Estimates for ideal, clean interfaces

| crystal | method | remark | result |
|---|---|---|---|
| ZnSnF6(01-12) on top of Sr2Si(001) | ML-predicted r²SCAN+rVV10 | - | ideal work of separation (W_sep) 2.33 J m-2 |
| Dy(0001) on top of TaTe2(20-1) | ML-predicted r²SCAN+rVV10 | - | ideal work of separation (W_sep) 1.98 J m-2 |
| Sn(100) coating on spinel-structured MgAl2O4(001) | ML-predicted r²SCAN+rVV10 | this method failed a lab check: a work of adhesion's change between two substrates | separation work 0.46 J m-2 |
| In(101) on top of CaZrO3(001) | ML-predicted r²SCAN+rVV10 | this method failed a lab check: work of separation | ideal work of separation (W_sep) 0.62 J m-2 |